Machine-learning estimates, not calculations

At the estimated r²SCAN+rVV10 level, Fm-3m Ni(111) on Pnma LaBO3(100) (remark: this method failed a lab check: work of separation) shows a work of separation of 1.33 J/m².